Machine-learning estimates, not calculations

ML-predicted HSE06 gives the Mg_Hf substitutional defect immediately neighbouring Mo substituting for Hf in HfO2 (Pca21) (remark: shallow levels aren't counted) a transition level above valence band (-1/-2) of 3.64 eV.